Estimated by a model fitted to DFT

surrogate HSE06 predicts that a substitutional C impurity at the B site next to a vanadium interstitial defect in c-boron nitride (remark: shallow levels aren't counted) has a charge-state transition level (+2/+1) referenced to the VBM of 3.03 eV.